1. Ca6 Ga1 N5 (space group P63/mcm), Ga(Ca) defect, in the growth that favours it most: ML-r²SCAN with HSE06 band edges (remark: further charges may be stable) formation energy with Fermi level in mid gap 0.27 eV
2. Ca2 O3 Zn1 (space group Cmc21), Co(Zn) defect, in the growth that favours it most: ML-r²SCAN with HSE06 band edges (remark: further charges may be stable) formation energy with Fermi level in mid gap 0.01 eV
3. F1 Sb1 Sr1 Zn1 (space group P4/nmm), C(Sb) defect, in the growth that favours it most: ML-r²SCAN with HSE06 band edges (remark: further charges may be stable) formation energy with Fermi level in mid gap 3.09 eV
4. As1 Mg1 P1 Sn1 (space group I212121), Sb(Sn) defect: an ML model of the study of a defect (r²SCAN+rVV10, against HSE06's band edges) (remark: further charges may be stable) defect's formation energy in mid-gap, under the growth that favours it 1.01 eV